Estimates, from a fitted model

# ML-estimated total thermal conductivity [W/(m K)]; ML-estimated energy of formation [eV atom⁻¹]; ML-estimated bulk modulus B [GPa]; ML-estimated volume per atom [Å³]; ML-estimated Debye temperature Θ_D [kelvin]
CoTe2O5, 1.97 -1.19 41 14.72 266
Nd2Ge2O7, 2.21 -2.90 130 13.26 435
BaLiLaCd3P4, 1.77 -0.84 54 23.7 286
Li2.5Na0.5NbO4, 1.64 -2.62 90 9.88 546
Sm3NbO7, 0.97 -3.59 130 13.92 430
LaBr1.8Cl1.2, 1.04 -2.55 33 29.5 198
Cs2ZnSn3S8, 0.75 -0.88 22 29.1 188
NbCu3Se0.13S3.87, 3.67 -0.71 43 20.4 289
Zn3Cu2As10, 2.92 -0.16 65 20.9 298
AlTlI3Br, 0.341 -0.91 11 40.0 97.0
MgS3, 2.91 -0.87 37 20.3 340
Ca0.95Mg0.05CO3, 2.37 -2.52 73 11.70 502
K3Ga2Sb3, 1.77 -0.42 22 33.7 171
LiRb2I3, 0.72 -1.61 13 41.3 125
Be0.3Cu0.7O, 6.5 -1.42 110 9.58 435
K3Bi2I6Br3, 0.267 -1.04 14 40.8 120